# A fitted model's guesses

formula	space group	system	method	E_vac − E_F [eV]
Hf2Zr3C4 (10-3) surface	C2/m	-	ML-r2SCAN meta-GGA	3.5
Sc3Ta3FeN7 (100) surface	Pnma	-	ML-r2SCAN meta-GGA	3.4
HfZr21B26 (111) surface	P4/mbm	-	ML-DFT (PBEsol)	3.7
Hf2Ta2In3 (11-23) surface	P6/mmm	-	ML-r2SCAN meta-GGA	4.2
Au3Hg	Pm-3m	(111) surface	ML-DFT (PBEsol)	5.0
HfSc6Ti2C4N2	R-3m	(02-21) surface	ML-DFT-LDA	3.4
TiFe2Sn3 (081) surface	Cmmm	-	ML-r2SCAN meta-GGA	4.3
Sc2TiCo9 (01-18) surface	R-3m	-	ML-r2SCAN meta-GGA	4.1
YZnIn3Fe2Pd4 (101) surface	P4/mmm	-	ML-DFT-LDA	4.4
Sc8CN3 (01-18) surface	R-3m	-	ML-r2SCAN+rVV10	3.0
double perovskite Sr2CaReO6 (010) surface	-	-	ML-r2SCAN meta-GGA	3.4
PbRhS	P21/c	(010) surface	ML-r2SCAN meta-GGA	4.5
Cu2ZnO4 (10-13) surface	P3m1	-	ML-r2SCAN meta-GGA	6.2
Mn2V5Bi (010) surface	Pbam	-	ML-r2SCAN meta-GGA	4.1
Hf3B3C	Cmcm	(112) surface	ML-r2SCAN meta-GGA	3.8
Os3PtMn4	P4/mmm	(103) surface	ML-r2SCAN meta-GGA	4.6